Rough figures, taken from calculations and perturbed at random.

At the approximate DFT-HSE06 level, the (-/3-) defect level above the top of the valence band for the (Ge$_{Al}$ + La$_{Al}$) complex in alpha-aluminium oxide (remark: some electrons of Ge_Al–La_Al(-3) may be the host's own) is 7.85 eV.
For the (Hf$_{Y}$ + H$_{i}$) complex in cubic yttrium(III) oxide (remark: at or just beyond a band edge in HSE06), we find the approximate DFT-r2SCAN (-/2-) defect level above the top of the valence band to be 5.14 eV.
Note that the approximate DFT-r2SCAN acceptor ionization energy (0/-) for the (Ta$_{Hf}$ + Y$_{Zr}$) complex in hafnium zirconate (HfZrO$_4$) (Pc, monoclinic, ordered alloy structure) is 4.08 eV.
With approximate DFT-r2SCAN, the acceptor ionization energy (0/-) for the (Zr$_{Hf}$ + V$_{Hf}$) complex in baddeleyite-type hafnium dioxide (remark: the host may rearrange around Zr_Hf–v_Hf(0); the host may rearrange around Zr_Hf–v_Hf(-1)) is about 1.82 eV.
For the (Mg$_{Al}$ + Sr$_{La}$) complex in rhombohedral lanthanum aluminum oxide (R$\bar{3}$c, rhombohedral) (remark: the host may rearrange around Mg_Al–Sr_La(+1)), the approximate PBE0 (+/0) defect level above the top of the valence band is 0.9 eV.
For the (Ge$_{Zr}$ + Ge$_{Zr}$) complex in baddeleyite (zirconium oxide), we find the approximate DFT-r2SCAN (2-/4-) defect level above the top of the valence band to be 3.2 eV.
The approximate DFT-r2SCAN data give the (+/0) defect level above the top of the valence band for Fe on Al's site in α-Al2O3 (R-3c) as about 0.7 eV.
Estimated acceptor ionization energy (0/-) for the (Hf$_{Al}$ + Hf$_{Al}$) complex in theta-aluminium oxide (remark: the host may rearrange around Hf_Al–Hf_Al(-1)) (approximate DFT-HSE06): 5.81 eV.
Result for Te on Si's site next to Te on Si's site in diamond cubic Si (Fd-3m), approximate DFT-HSE06 level, (+/0) defect level above the top of the valence band: about 1.68 eV.
Within approximate DFT-r2SCAN, the (+/0) defect level above the top of the valence band for Ti on Hf's site in HfZrO4 (Pc, an ordered alloy) comes to about 0.09 eV.
We consider the (Sr$_{Hf}$ + Ti$_{Hf}$) complex in ferroelectric orthorhombic hafnium dioxide (remark: the host may rearrange around Sr_Hf–Ti_Hf(+1); the host may rearrange around Sr_Hf–Ti_Hf(0)), for which the approximate DFT-r2SCAN (+/0) defect level above the top of the valence band is -0.06 eV.
